Calculated results with some random noise added

approximate HSE06 gives Mg on B's site next to Mg on B's site in bulk hexagonal BN (remark: the host may rearrange around Mg_B–Mg_B(+1); Mg_B–Mg_B can rearrange into a lower defect) a thermodynamic charge transition level (+1/0) from the valence band of 1.27 eV. approximate HSE06 predicts that the Sn-on-Ga substitution next to As at a site normally held by Ga in zinc-blende GaAs [F-43m] has a +2/+1 level, VBM-referenced of 0.78 eV. approximate HSE06 gives tin at a gallium site paired with an oxygen interstitial in β-Ga2O3 (remark: Sn_Ga–O_i(+1) is lower with its parts further apart) an energy of the +1/-1 transition above the valence band top of 2.64 eV. approximate HSE06 predicts that S on O's site next to S on O's site in monoclinic HfO2 (remark: a level of S_O–S_O may be missing) has a ε(+4/+2) referenced to the valence band edge of 1.26 eV. approximate HSE06 gives platinum in place of one silicon atom paired with tin in place of one silicon atom in diamond cubic Si a +1/0 level relative to the VBM of 0.57 eV. approximate HSE06 predicts that a nearest-neighbor pair of interstitial H and Be replacing a C atom in diamond (remark: at or just beyond a band edge in HSE06) has a +1/0 charge-state transition energy above the VBM of 0.01 eV. approximate HSE06 gives one C atom in place of a host P atom and the V_In defect side by side in cubic InP [F-43m] (remark: C_P–v_In(+3) can rearrange into a lower defect; C_P–v_In(+1) can rearrange into a lower defect; C_P–v_In can rearrange into a lower defect) a +3/+1 thermodynamic level (from VBM) of 0.01 eV. approximate HSE06 gives a single Si vacancy with C at a site normally held by Si as its nearest neighbour in zinc-blende SiGe (an ordered alloy) (remark: C_Si–v_Si(0) can rearrange into a lower defect; C_Si–v_Si can rearrange into a lower defect) a 0/-1 charge-state transition energy above the VBM of 0.14 eV. approximate HSE06 gives substitutional B on the Si sublattice next to a F_i interstitial in 4H-SiC (remark: B_Si–F_i can rearrange into a lower defect) a ε(0/-2) above the valence band maximum of 1.84 eV. approximate HSE06 predicts that a C_O substitution paired with Sr on the Hf site in HfZrO4 [Pc] (an ordered alloy) has a location of ε(-2/-3) above the valence band edge of 4.04 eV. approximate HSE06 gives Sn substituting for Ga paired with Sn in place of one Ga atom in wurtzite GaN [P63mc] a E(+2/+1) − E_VBM of 3.44 eV. approximate HSE06 predicts that the Si_Al-V_Al complex in wurtzite AlN [P63mc] has a E(+2/+1) − E_VBM of 0.91 eV. approximate HSE06 predicts that Ge on Zr's site next to N on O's site in monoclinic ZrO2 has a +4/+3 ionization level above the VBM of 0.98 eV. approximate HSE06 predicts that a single Ge atom replacing Y directly beside O at an interstitial site in cubic Y2O3 [Ia-3] has a transition level above valence band (+2/+1) of 0.8 eV. approximate HSE06 predicts that the Ca vacancy in fluorite CaF2 (remark: the host may rearrange around v_Ca(0)) has a 0/-1 charge-state transition energy above the VBM of 1.41 eV. approximate HSE06 gives Y substituting for La beside a Hf atom occupying a La site in A-La2O3 a +1/0 ionization level above the VBM of 4.86 eV. approximate HSE06 gives a nearest-neighbor pair of Zn at an Al site and C at an Al site in alpha-Al2O3 a -1/-2 thermodynamic level (from VBM) of 5.78 eV. approximate HSE06 predicts that In on Sn's site next to Zn on Sn's site in tetragonal rutile SnO2 has a E(-2/-3) − E_VBM of 1.62 eV. approximate HSE06 predicts that a complex of F occupying one O site and Sc on the Mg sublattice at nearest-neighbour separation in rock-salt MgO has a transition level above valence band (+2/+1) of 5.08 eV. approximate HSE06 predicts that the nearest-neighbour configuration of substitutional S on the O site and a single Al atom replacing Si in α-quartz SiO2 [P3221] has a 0/-1 charge-state transition energy above the VBM of 2.96 eV. approximate HSE06 gives N at an O site paired with a missing O atom in bixbyite Sc2O3 a ε(+4/+2) above the valence band maximum of 1.16 eV. approximate HSE06 predicts that a complex of N on the Se site and substitutional N on the Se sublattice in 2H-WSe2 (remark: N_Se–N_Se(-1) has its parts in two layers; N_Se–N_Se(-2) has its parts in two layers) has a transition level above valence band (-1/-2) of 0.78 eV. approximate HSE06 predicts that a V_Al vacancy in rhombohedral LaAlO3 [R-3c] has a ε(0/-3) referenced to the valence band edge of 1.32 eV. approximate HSE06 gives the S_As-H_i complex in In0.5Ga0.5As, with In and Ga in alternate (001) planes (the real alloy is mostly random) a transition level above valence band (+2/0) of 0.66 eV.